Machine-learning estimates, not calculations

| crystal | space group | system | theory | remark | result |
|---|---|---|---|---|---|
| monoclinic HfO2 | - | Na on Hf's site next to a vacancy of Hf | ML-predicted HSE06 | shallow levels aren't counted | E(0/-1) − E_VBM 0.98 eV |
| C | Fd-3m | Ge_C-Li_i pair | ML-predicted HSE06 | shallow levels aren't counted | transition level for 0/-1 relative to the VBM 4.25 eV |
| monoclinic ZrO2 | - | Mn_Zr-N_O pair | ML-estimated HSE06 | shallow levels aren't counted | -2/-3 charge-state transition energy above the VBM 3.35 eV |
| β-Ga2O3 | C2/m | As_O-Cl_O complex | ML-predicted HSE06 | shallow levels aren't counted | E(+1/0) − E_VBM 2.29 eV |
| 3C-SiC | - | C on Si's site next to Cl on C's site | ML-predicted HSE06 | shallow levels aren't counted | +3/+2 level relative to the VBM 0.62 eV |
| wurtzite AlN | - | Fe_Al-Hf_Al pair | ML-HSE06 | shallow levels aren't counted | ε(0/-1) referenced to the valence band edge 5.11 eV |
| alpha-quartz SiO2 | P3221 | C substituting for O paired with Te in place of one O atom | ML-predicted HSE06 | shallow levels aren't counted | thermodynamic +1/0 level above the valence band 3.04 eV |
| beta-Si3N4 | P63/m | nearest-neighbor pair of a Li interstitial and Zr replacing a Si atom | ML-estimated HSE06 | shallow levels aren't counted | location of ε(0/-1) above the valence band edge 4.27 eV |